the junction between PbZrO3 and Ba0.5Ca0.5Hf0.25Sn0.75O3 grown on PbSnO3(001) was studied in an ML model of a dielectric-dependent hybrid + spin-orbit coupling (remark: this method failed a lab check), where its barrier height for holes going from the first layer to the second layer equals 1.46 eV. Within an ML model of a dielectric-dependent hybrid + spin-orbit coupling, the junction between SrxPb1−xTiO3 (x = 0.5) and LaAlxY1−xO3 (x = 0.5) grown on LaGa0.25Sc0.75O3(001) (remark: this method failed a lab check) is found to have a barrier height for holes going from the first layer to the second layer of 1.02 eV. Within an ML model of a dielectric-dependent hybrid + spin-orbit coupling, the junction between PbTixGe1−xO3 (x = 0.25) and CaTiO3 grown on CaTiO3(001) (remark: this method failed a lab check) is found to have a barrier height for holes going from the first layer to the second layer of 1.02 eV. the junction between KTaxSb1−xO3 (x = 0.25) and KTaxSb1−xO3 (x = 0.75) grown on KTaO3(001) was studied in an ML model of a dielectric-dependent hybrid + spin-orbit coupling (remark: this method failed a lab check), where its barrier height for holes going from the first layer to the second layer equals -0.06 eV. Within an ML model of a dielectric-dependent hybrid + spin-orbit coupling, the junction between β-(AlxGa1−x)2O3 (x = 0.75) and β-(AlxGa1−x)2O3 (x = 0.375) grown on β-Al1.25In0.5Ga0.25O3(001) (remark: this method failed a lab check) is found to have a barrier height for holes going from the first layer to the second layer of -0.23 eV. β-Al1.5In0.5O3/β-Al1.5Ga0.5O3 on β-Ga2O3(010) was studied in an ML model of a dielectric-dependent hybrid + spin-orbit coupling (remark: this method failed a lab check), where its barrier height for holes going from the first layer to the second layer equals -0.12 eV. Within an ML model of a dielectric-dependent hybrid + spin-orbit coupling, the junction between β-(AlxGa1−x)2O3 (x = 0.375) and β-AlGaO3 grown on β-Al0.25Ga1.75O3(−201) (remark: this method failed a lab check) is found to have a barrier height for holes going from the first layer to the second layer of 0.08 eV. Within an ML model of a dielectric-dependent hybrid + spin-orbit coupling, the junction between PbTiO3 and K0.5Na0.5Nb0.5Sb0.5O3 grown on Ba0.5Sr0.5TiO3(001) (remark: this method failed a lab check) is found to have a barrier height for holes going from the first layer to the second layer of 1.54 eV. Within an ML model of a dielectric-dependent hybrid + spin-orbit coupling, the junction between β-AlxIn1−xGaO3 (x = 0.75) and β-(AlxGa1−x)2O3 (x = 0.25) grown on β-Ga2O3(010) (remark: this method failed a lab check) is found to have a barrier height for holes going from the first layer to the second layer of -0.06 eV. the junction between AgNbxSb1−xO3 (x = 0.75) and CaHfO3 grown on LaAlO3(001) was studied in an ML model of a dielectric-dependent hybrid + spin-orbit coupling (remark: this method failed a lab check), where its barrier height for holes going from the first layer to the second layer equals 1.08 eV. the junction between β-Al1.25In0.5Ga0.25O3 and β-Al0.25In0.5Ga1.25O3 grown on β-Al0.75In0.5Ga0.75O3(−201) was studied in an ML model of a dielectric-dependent hybrid + spin-orbit coupling (remark: this method failed a lab check), where its barrier height for holes going from the first layer to the second layer equals -0.29 eV. Within an ML model of a dielectric-dependent hybrid + spin-orbit coupling, the junction between La0.5Y0.5Al0.75In0.25O3 and Y0.5Bi0.5Al0.25Sc0.75O3 grown on Ba0.5Pb0.5TiO3(001) (remark: this method failed a lab check) is found to have a barrier height for holes going from the first layer to the second layer of -1.13 eV. the junction between β-(AlxIn1−x)2O3 (x = 0.75) and β-AlGaO3 grown on β-Al0.5In0.25Ga1.25O3(001) was studied in an ML model of a dielectric-dependent hybrid + spin-orbit coupling (remark: this method failed a lab check), where its barrier height for holes going from the first layer to the second layer equals -0.16 eV. the junction between β-Al0.25In0.25Ga1.5O3 and β-(AlxGa1−x)2O3 (x = 0.25) grown on β-Al1.5In0.25Ga0.25O3(001) was studied in an ML model of a dielectric-dependent hybrid + spin-orbit coupling (remark: this method failed a lab check), where its barrier height for holes going from the first layer to the second layer equals 0.04 eV. Within an ML model of a dielectric-dependent hybrid + spin-orbit coupling, the junction between BaTiO3 and Sr0.5Ca0.5Sn0.75Ge0.25O3 grown on SrTiO3(001) (remark: this method failed a lab check) is found to have a barrier height for holes going from the first layer to the second layer of 0.97 eV. Within an ML model of a dielectric-dependent hybrid + spin-orbit coupling, the junction between La0.5Y0.5Al0.5In0.5O3 and SrGeO3 grown on SrTiO3(001) (remark: this method failed a lab check) is found to have a barrier height for holes going from the first layer to the second layer of -0.23 eV. the junction between β-Ga2O3 and β-Al0.75In0.5Ga0.75O3 grown on β-Al1.5In0.25Ga0.25O3(010) was studied in an ML model of a dielectric-dependent hybrid + spin-orbit coupling (remark: this method failed a lab check), where its barrier height for holes going from the first layer to the second layer equals -0.10 eV. Within an ML model of a dielectric-dependent hybrid + spin-orbit coupling, β-Al0.5In0.25Ga1.25O3/β-ScGaO3 on β-Al0.5In0.25Ga1.25O3(010) (remark: this method failed a lab check) is found to have a barrier height for holes going from the first layer to the second layer of -0.01 eV. Sr0.5Ca0.5HfO3/BaSn0.25Ti0.75O3 on KTaO3(001) was studied in an ML model of a dielectric-dependent hybrid + spin-orbit coupling (remark: this method failed a lab check), where its barrier height for holes going from the first layer to the second layer equals -0.47 eV. the junction between β-(AlxGa1−x)2O3 (x = 0.375) and β-Al1.25In0.5Ga0.25O3 grown on β-Al0.25Ga1.75O3(−201) was studied in an ML model of a dielectric-dependent hybrid + spin-orbit coupling (remark: this method failed a lab check), where its barrier height for holes going from the first layer to the second layer equals -0.24 eV. Within an ML model of a dielectric-dependent hybrid + spin-orbit coupling, the junction between PbSnO3 and Ba0.5Pb0.5Zr0.75Hf0.25O3 grown on LaScO3(001) (remark: this method failed a lab check) is found to have a barrier height for holes going from the first layer to the second layer of -0.01 eV. the junction between BiAlxSc1−xO3 (x = 0.75) and SrSnxTi1−xO3 (x = 0.5) grown on SrTiO3(001) was studied in an ML model of a dielectric-dependent hybrid + spin-orbit coupling (remark: this method failed a lab check), where its barrier height for holes going from the first layer to the second layer equals 1.09 eV. Within an ML model of a dielectric-dependent hybrid + spin-orbit coupling, the junction between β-Al0.25In0.25Ga1.5O3 and β-Al1.25In0.5Ga0.25O3 grown on β-Al1.5In0.5O3(−201) (remark: this method failed a lab check) is found to have a barrier height for holes going from the first layer to the second layer of 0.03 eV. Within an ML model of a dielectric-dependent hybrid + spin-orbit coupling, the junction between AgTaO3 and CaxPb1−xZrO3 (x = 0.5) grown on KTa0.5Nb0.5O3(001) (remark: this method failed a lab check) is found to have a barrier height for holes going from the first layer to the second layer of -0.54 eV. the junction between La0.5Bi0.5Al0.75Sc0.25O3 and YInO3 grown on PbZr0.75Ti0.25O3(001) was studied in an ML model of a dielectric-dependent hybrid + spin-orbit coupling (remark: this method failed a lab check), where its barrier height for holes going from the first layer to the second layer equals 0.17 eV. the junction between NaTaO3 and SrHfxTi1−xO3 (x = 0.25) grown on YGa0.75Lu0.25O3(001) was studied in an ML model of a dielectric-dependent hybrid + spin-orbit coupling (remark: this method failed a lab check), where its barrier height for holes going from the first layer to the second layer equals -0.33 eV. the junction between KxAg1−xSbO3 (x = 0.5) and LaAlxIn1−xO3 (x = 0.5) grown on BiAl0.75Ga0.25O3(001) was studied in an ML model of a dielectric-dependent hybrid + spin-orbit coupling (remark: this method failed a lab check), where its barrier height for holes going from the first layer to the second layer equals 0.56 eV. the junction between KxNa1−xSbO3 (x = 0.5) and CaSnO3 grown on KTa0.5Nb0.5O3(001) was studied in an ML model of a dielectric-dependent hybrid + spin-orbit coupling (remark: this method failed a lab check), where its barrier height for holes going from the first layer to the second layer equals 0.27 eV. Within an ML model of a dielectric-dependent hybrid + spin-orbit coupling, KTa0.25Sb0.75O3/Ba0.5Pb0.5Hf0.5Ti0.5O3 on KTa0.25Sb0.75O3(001) (remark: this method failed a lab check) is found to have a barrier height for holes going from the first layer to the second layer of -1.40 eV. the junction between AgTaO3 and PbSnxTi1−xO3 (x = 0.75) grown on SrTiO3(001) was studied in an ML model of a dielectric-dependent hybrid + spin-orbit coupling (remark: this method failed a lab check), where its barrier height for holes going from the first layer to the second layer equals -0.07 eV. the junction between AgNbO3 and BaSnO3 grown on SrTiO3(001) was studied in an ML model of a dielectric-dependent hybrid + spin-orbit coupling (remark: this method failed a lab check), where its barrier height for holes going from the first layer to the second layer equals 1.41 eV. Within an ML model of a dielectric-dependent hybrid + spin-orbit coupling, the junction between Ba0.5Pb0.5Hf0.5Ti0.5O3 and LaScO3 grown on Ba0.5Pb0.5Hf0.5Ti0.5O3(001) (remark: this method failed a lab check) is found to have a barrier height for holes going from the first layer to the second layer of 0.53 eV.